Approximate values from a learned model for known or invented materials

amorphous SiO2/HfO2 with an oxide layer of 50% Be and 50% Sm, at 3.6×10¹⁴ cations/cm² was studied in ML-r2SCAN meta-GGA (remark: a learned potential made the glass; this method failed a lab check; the HfO2 is largely crystalline), where its threshold shift equals -0.268 V.
Within ML-r2SCAN meta-GGA, glassy SiLaOxNy (Si:La = 95:5, O:N = 95:5) (remark: a learned potential made the glass) is found to have a formation energy of -2.83 eV/atom.
Within ML-r²SCAN+rVV10, amorphous Si40Sc39Al21 oxide (remark: a learned potential made the glass) is found to have a density of 3.02 g/cm³.
The (10-13) surface of Sr3Al3Fe9Ni4 (space group P6mm) was studied in ML-RPBE, where its adsorption energy of N by RPBE equals -1.29 eV.
C30H30O4 (space group P-1, No. 2) was studied in ML-r²SCAN+rVV10, where its hole mass equals 8.3 m_e.
Within ML-r2SCAN meta-GGA, SrMo2O6 (space group P4/mmm) is found to have a predicted band gap of 0.00 eV.
Within ML-r²SCAN+rVV10 with HSE06 band edges, Cmcm ZrSi2(010) on I-4 ZnAl2Te4(100), fit 2 (remark: this method failed a lab check) is found to have an electron barrier of 1.38 eV.
Pb2MnO9Sb2 (space group P2_1/c, No. 14) was studied in ML-r2SCAN meta-GGA, where its hole mass equals 5.2 m_e.
Within ML-r²SCAN+rVV10, a hexagonal AlN(10-10)/orthorhombic Ta3I7(001) junction (remark: this method failed a lab check) is found to have a work of separation of 0.26 J/m².
Within ML-r²SCAN with HSE06's shift, glassy Ge0.04Te0.3S0.66 (remark: a learned potential made the glass; this method failed a lab check) is found to have a predicted Tauc gap of 1.08 eV.
InGa3N4 (space group Cm) was studied in ML-r2SCAN meta-GGA, where its mean linear thermal expansion at 300 K equals 4.0 ppm/K.
Within ML-HSE06 with spin–orbit coupling, the InSb/In0.875Ga0.125As0.5625Sb0.4375 interface, pseudomorphic on InAs0.1875Sb0.8125(001) (remark: this method failed a lab check) is found to have an electron barrier from the first layer into the second of -0.51 eV.
SeSc2Sb2 (space group I4/mmm, No. 139) was studied in ML-r²SCAN+rVV10, where its formation energy equals -1.11 eV/atom.
V_K migration in NbKTeO6 (space group P-31c, No. 163) (ion charge: 2, path: the easiest) was studied in ML-HSE06 on a learned potential's paths, where its migration barrier equals 1.25 eV.
Within ML-r²SCAN+rVV10, glassy Zn0.6Sn0.25Ga0.15O1.325 (remark: a learned potential made the glass) is found to have a density of 5.90 g/cm³.
Ca5Sb3/Ga2AsP(001) was studied in ML-r²SCAN with HSE06 band edges (remark: this method failed a lab check), where its electron barrier equals 0.82 eV.